# Output of a DFT surrogate for real and hypothetical materials (not simulated directly)

With ML-DFT-r2SCAN, we obtain for triclinic CdCr3Cs3P7S19Se5 (P-1, triclinic) a hole effective mass mp* of 7 m_0.
With ML-r²SCAN+rVV10, we obtain for monoclinic H2HgO4P (P2_1/c, monoclinic) a hole effective mass mp* of 2.4 m_0.